# Neural-network predictions for possibly hypothetical materials (not first-principles results)

We ran ML-r2SCAN+rVV10 on a-Ge₁₇P₅₆Se₂₇ (remark: a learned potential made the glass) and found that its Young's modulus is 27.0 GPa.